ML estimates for possibly hypothetical materials

At the ML-r2SCAN+rVV10 level, Br4 Cd1 In2 (P3m1, No. 156) shows an average electron effective mass of 0.58 m_e.
At the ML-r2SCAN+rVV10 level, UH8N14O6 (C2/m) shows an average electron effective mass of 41 m_e.
At the ML-r2SCAN+rVV10 level, Ag1 Bi1 Cs1 Rb1 (P2_1/m, No. 11) shows an average electron effective mass of 0.273 m_e.
At the ML-r2SCAN level, GaSO4F (Pbca) shows an average electron effective mass of 0.54 m_e.
According to ML-r2SCAN+rVV10, Br5 Fr2 K1 Mg1 (I4/mcm, No. 140) has an average electron effective mass of 0.34 m_e.
At the ML-r2SCAN+rVV10 level, Bi2 C1 F2 (P-3m1, No. 164) shows an average electron effective mass of 0.28 m_e.
According to ML-r2SCAN, Al2 Sb4 Sr3 (C2/c, No. 15) has an average electron effective mass of 0.58 m_e.
At the ML-r2SCAN+rVV10 level, CoC10N2H6I4Br2 (P-1, No. 2) shows an average electron effective mass of 8.5 m_e.